Properties predicted by machine learning for materials that may not exist (not first-principles results)

At the ML-r2SCAN and r2SCAN+rVV10 level, triclinic H1 Mg1 Rb2 S4 Sb1 in No. 2 shows an ionic permittivity of 3.39.

According to ML-r²SCAN, Dy2CeS5 in Pnma has a formation energy with spin-orbit coupling of -2.31 eV/atom.

At the ML-r2SCAN+U level, trigonal Ge2 Mn1 O6 Sr1 in No. 164 shows a lead of parallel spins over the best other order of -7 meV per magnetic atom.

At the ML-r2SCAN+rVV10 level, TaF5 in C2/m shows a distance to the next valence band of 0.005 eV.